A fitted model's guesses

When CsRb<sub>2</sub>KSb<sub>2</sub>O<sub>5</sub> (Cm, #8) is calculated with ML-r²SCAN, the estimated band gap is 3.29 eV.
We ran ML-r²SCAN on Ba<sub>2</sub>MgCuS<sub>2</sub>O<sub>2</sub> (P2/c, #13) and found that its estimated band gap is 0.05 eV.
We ran ML-r²SCAN on Ca<sub>3</sub>MgGa<sub>2</sub> intermetallic (P4/mmm, #123) and found that its estimated band gap is 0.00 eV.
We ran ML-r²SCAN on SrCaBN<sub>2</sub>Cl (R3m, #160) and found that its estimated band gap is 3.16 eV.
We ran ML-r²SCAN on Mg<sub>6</sub>Cd<sub>2</sub>Ge<sub>3</sub>O<sub>14</sub> (P2/m, #10) and found that its estimated band gap is 2.77 eV.
We ran ML-r²SCAN on Ba<sub>3</sub>SrHf<sub>2</sub>Te<sub>2</sub>Se<sub>6</sub> (Pnma, #62) and found that its estimated band gap is 0.84 eV.
When Cs<sub>2</sub>Zr(GaO<sub>3</sub>)<sub>2</sub> (R-3m, #166) is calculated with ML-optB86b-vdW, the estimated band gap is 3.30 eV.
When titanium niobium nitride (Ti<sub>7</sub>NbN<sub>8</sub>) (R-3m, #166) is calculated with ML-r²SCAN, the estimated band gap is 0.00 eV.